Rough figures, taken from calculations and perturbed at random

[approximate HSE06] rock-salt MgO, Mg vacancy beside a F_O substitution: (0/-1) level measured from the valence band maximum = 0.71 eV
[approximate HSE06] ferroelectric orthorhombic HfO2, vacant O site adjacent to Ti on the Hf sublattice: binding energy for E_F pinned at the conduction band's bottom = -0.02 eV
[approximate HSE06] beta-Si3N4 (space group P63/m), nearest-neighbor pair of an O_i interstitial and an O interstitial (remark: O_i–O_i(-4) may not be converged; O_i–O_i can rearrange into a lower defect): -2/-4 level relative to the VBM = 4.46 eV
[approximate HSE06] α-quartz SiO2, complex of a tin atom occupying a silicon site and interstitial sodium: Fermi-level-dependent binding energy at mid-gap = -0.01 eV
[approximate HSE06] ZnTe (space group F-43m), Cl migration by the interstitial mechanism, zinc-blende, charge -1: kinetic barrier to long-range diffusion (in all three dimensions) = 1.07 eV
[approximate HSE06] diamond cubic Si (space group Fd-3m), nearest-neighbor pair of a C interstitial and an Al atom occupying a Si site (remark: Al_Si–C_i can rearrange into a lower defect): stabilization energy of the pair in Al_Si(-1) + C_i(+1) → Al_Si–C_i(0) = 0.89 eV
[approximate HSE06] alpha-quartz GeO2 (space group P3121), nearest-neighbor pair of an oxygen vacancy and a vacancy on the oxygen site: binding energy at E_F = mid-gap = 0.18 eV
[approximate HSE06] crystalline InGaZnO4, with Ga and Zn ordered in rows, F_i defect immediately neighbouring W occupying one In site: +2/+1 thermodynamic level (from VBM) = 2.24 eV
[approximate HSE06] C (space group Fd-3m), Al_C-Mg_C pair: energy of the 0/-1 transition below the conduction band bottom = 3.17 eV
[approximate r2SCAN] ZrO2 (space group P21/c), migration of interstitial W, monoclinic, charge +6 (remark: r2SCAN's barrier changed by -0.81 eV from the smaller supercell to the larger, so it may not be converged in the cell's size; The r2SCAN search in 96 sites also met a path whose top is at only about 2.0 eV): migration energy (along [1 0 1]) = 1.96 eV
[approximate HSE06] alpha-Al2O3 (space group R-3c), one C atom in place of a host O atom directly beside Ga on the Al sublattice: complex binding energy for total charge +3 = 0.88 eV
[approximate HSE06] germanium, N on Ge's site next to Si on Ge's site: binding energy (positive if they attract) (N_Ge(0) + Si_Ge(0) → N_Ge–Si_Ge(0)) = 0.55 eV
[approximate r2SCAN] ZnSe (space group F-43m), Be on Zn moving with a neighbouring V_Zn [-2], zinc-blende: diffusion barrier (in all three dimensions) = 1.48 eV
[approximate HSE06] 4H-SiC, F on C's site next to interstitial F: binding energy of the complex formed via F_C(+3) + F_i(-1) → F_C–F_i(+2) = 4.65 eV
[approximate r2SCAN] rutile SnO2, C_O with a neighbouring V_O [0], unpaired electrons: 2 (remark: At the lowest form or the saddle a carrier is only weakly bound, and spreads over much of the supercell): rate-limiting migration barrier (along [0 0 1]) = 2.24 eV
[approximate HSE06] HfZrO4 (space group Pc), Al on Zr's site next to F on O's site, an ordered alloy: neutral binding energy = 4.74 eV